Output of a DFT surrogate for possibly hypothetical materials.

[ML-HSE06] vimsite (calcium metaborate dihydrate): electronic contribution to the dielectric constant = 2.55
[ML-HSE06] RhSmBa₃O₆ [R3̄c]: electronic contribution to the dielectric constant = 4.34